LaI₃ (space group Cmcm) by ML-r2SCAN meta-GGA → C66 9.6 GPa
RaCa2TaO6(O2) (space group P2/m) by ML-r2SCAN meta-GGA → energy separation to the next conduction band 2.67 eV
Sc₂Ir₃ZnAs₄ (space group P4̄m2) by ML-r2SCAN meta-GGA → imaginary part of the interband dielectric function at 1.25 eV 19.8
RbCrF7 (space group P21/m), at 300 K by ML-r2SCAN meta-GGA → percentage of the inverse lifetime of heat-carrying phonons due to four-phonon collisions 26.0
NiSi2O5 (space group P-1) by ML-r2SCAN meta-GGA → maximum polar-mode LO frequency ω_LO 1222 cm⁻¹
Sr₃SiO (space group Pm3̄m), 300 K by ML-r2SCAN meta-GGA → κ_ph with boundary scattering for 100 nm grains 2.54 W/(m K)
Rb₂Ba₉Gd₃In₅Se₂₂ (space group P2₁), 300 K by ML-r²SCAN+rVV10 → κ-weighted median phonon relaxation time 10.9 ps
NaInS2 (space group C2/c), (31-2) surface, from the bulk band edges by ML-r2SCAN meta-GGA → electron affinity 3.54 eV
Dy₄Mg₃CuB₁₆ (space group P6/mmm) by ML-DFT (PBEsol) → theoretical density 6.49 g/cm³
LiBiOSe (space group Cmce) by ML-r2SCAN meta-GGA → energy separation to the next conduction band 0.20 eV
C4H8Cl2CdN8 (space group P1) by ML-r²SCAN+rVV10 shifted to the HSE06 gap → RI (long-wavelength limit) 1.72
PbCaBi₂ (space group P4/mmm) by ML-r²SCAN+rVV10 → luminous transmittance of a 10 nm thick film 25.6 %
Ge2Te5As3S6I4 (space group R-3m) by ML-r²SCAN with spin–orbit coupling → conduction band spin splitting parameter α_c 0.0000 eV Å
TiMn3Fe4 (space group Im-3m) by ML-r2SCAN meta-GGA → compressional wave velocity 5.81 km s⁻¹
BaLa₂O₃(OH)₂ (space group P2/c) by ML-r²SCAN shifted to the HSE06 gap → birefringence at a wavelength of 589 nm 0.032
NaTl₂InCl₄ (space group P2/m) by ML-r²SCAN+rVV10 → estimated minimum vertical gap between the valence and conduction bands 1.62 eV
C₂H₆N₄NaO₄P (space group C2/c) by ML-r²SCAN and r²SCAN+rVV10 → refractive index n 1.577
VCuGe6 (space group P4/mmm) by ML-r2SCAN meta-GGA → reflectivity at 650 nm 63.2 %
LiGaB₆ (space group Cmce) by ML-r2SCAN meta-GGA → estimated band gap volume deformation potential 1.34 eV
La₂RhIn (space group F4̄3m) by ML-r2SCAN meta-GGA → elastic anisotropy index Aᵁ 0.61
Zr₃Co₂IrGa₃ (space group P6̄2m) by ML-r2SCAN meta-GGA → charge-current spin polarization P_j 11 %
AgZnPS4 (space group Pccm) by ML-HSE06 hybrid DFT → birefringence Δn 0.089
Hg₂AlNbO₆ (space group Fm3̄m) by ML-r2SCAN meta-GGA → Young's modulus E 238 GPa
Ta2Fe9Ni2GeW2 (space group P4/mmm) by ML-r2SCAN meta-GGA → imaginary part of the interband dielectric function at 1 eV 44.9